Estimates for ideal, clean interfaces

ML-r²SCAN+rVV10 run on orthorhombic YGe(010)/cubic SrCl₂(110) junction (remark: this method failed a lab check: work of separation) finished: interfacial work of separation = 0.64 J m⁻²